Calculated results with some random noise added

hexagonal La2O3, Al_La-H_i complex / approximate HSE06 / binding energy for Al_La(0) + H_i(-1) → Al_La–H_i(-1): 0.13 eV
monoclinic HfO2 [P21/c], Si on Hf's site next to interstitial N / approximate HSE06 (remark: N_i can rearrange into a lower defect) / complex binding energy for total charge +2: 1.94 eV
wurtzite GaN, O replacing a N atom beside Li replacing a Ga atom / approximate HSE06 / complex binding energy with E_F at mid-gap: 2.08 eV
4H-SiC, complex of substitutional Sc on the Si sublattice and Si substituting for C / approximate HSE06 / binding energy for E_F pinned at the conduction band's bottom: -0.25 eV